cubic Hf3GeO8 [P-43m, #215], W_Hf by ML-DD-RSH-CAM (remark: further charges may be stable) → transition level below conduction band (0/-1) 1.86 eV
Al2SiTe [I-42d], N on Te's site by ML-r²SCAN+rVV10 with HSE06 band edges (remark: further charges may be stable) → transition level below conduction band (0/-1) 1.53 eV
monoclinic Pd(NO3)2 [P21/c, #14], F_O by ML-HSE06 (remark: further charges may be stable) → transition level below conduction band (0/-1) 1.61 eV
rhombohedral Ba2AlNbS6 [R-3m, #166], V_Ba by ML-HSE06 (remark: further charges may be stable) → transition level below conduction band (0/-1) 0.88 eV
monoclinic C6H4F2 [P21/c, #14], F_C by ML-r²SCAN+rVV10 with HSE06 band edges (remark: further charges may be stable) → transition level below conduction band (0/-1) 1.53 eV
orthorhombic NaInZrSe3 [Cmcm, #63], O_Se by ML-DD-RSH-CAM (remark: further charges may be stable) → transition level below conduction band (0/-1) 0.01 eV
Zr2CrO4(PO4)2 [Pbcn], Cr on Zr's site by ML-HSE06 (remark: further charges may be stable) → transition level below conduction band (0/-1) 1.85 eV
rhombohedral CdInAsTe [R3m, #160], As_Te by ML-r²SCAN+rVV10 with HSE06 band edges (remark: further charges may be stable) → transition level below conduction band (0/-1) 0.62 eV
Cu2CdSnSe2S2 [C2], Cr on Sn's site by ML-HSE06 (remark: further charges may be stable) → transition level below conduction band (0/-1) 0.23 eV
triclinic Rb3GePSe7 [P-1, #2], N_Se by ML-r²SCAN+rVV10 with HSE06 band edges (remark: further charges may be stable) → transition level below conduction band (0/-1) 1.49 eV
rhombohedral ZrS2 [R-3m, #166], vanadium substituting for Zr by ML-r²SCAN+rVV10 with HSE06 band edges (remark: further charges may be stable) → transition level below conduction band (0/-1) 0.93 eV
orthorhombic Zn2TaN3 [Cmc21, #36], W_Ta by ML-DD-RSH-CAM (remark: further charges may be stable) → transition level below conduction band (0/-1) 0.48 eV
TiSnO4 [I41md], Al on Sn's site by ML-r²SCAN with HSE06 band edges (remark: further charges may be stable) → transition level below conduction band (0/-1) 2.82 eV
tetragonal SrMo4O8(AsO4)2 [I-42m, #121], V_O by ML-HSE06 (remark: further charges may be stable) → transition level below conduction band (0/-1) 0.53 eV
monoclinic CuGaSeS [Cc, #9], V_Cu by ML-HSE06 (remark: further charges may be stable) → transition level below conduction band (0/-1) 1.71 eV
tetragonal AgAlGeS4 [I-4, #82], Al_Ag by ML-r²SCAN with HSE06 band edges (remark: further charges may be stable) → transition level below conduction band (0/-1) 0.61 eV
tetragonal Cu2SiSe3 [P42/mbc, #135], P_Se by ML-r²SCAN with HSE06 band edges (remark: further charges may be stable) → transition level below conduction band (0/-1) 1.03 eV
Ga2SnTe [I-42d], Sn vacancy by ML-r²SCAN+rVV10 with HSE06 band edges (remark: further charges may be stable) → transition level below conduction band (0/-1) 0.54 eV
cubic Mg4P6N12O [I-43m, #217], O_Mg by ML-HSE06 (remark: further charges may be stable) → transition level below conduction band (0/-1) 3.78 eV
cubic Na3TiS4 [P-43m, #215], Ti_i by ML-HSE06 (remark: further charges may be stable) → transition level below conduction band (0/-1) 0.25 eV
wurtzite-stannite Cu2MgSiSe4, Li_Mg by ML-HSE06 (remark: further charges may be stable) → transition level below conduction band (0/-1) 2.03 eV
monoclinic Y4Sc2O9 [P21/c, #14], V_Sc by ML-r²SCAN with HSE06 band edges (remark: further charges may be stable) → transition level below conduction band (0/-1) 4.16 eV
K4V2O7 [P212121], N on O's site by ML-r²SCAN with HSE06 band edges (remark: further charges may be stable) → transition level below conduction band (0/-1) 2.81 eV
monoclinic SrCa3Pb4F24 [Cm, #8], Se_F by ML-r²SCAN with HSE06 band edges (remark: further charges may be stable) → transition level below conduction band (0/-1) 0.96 eV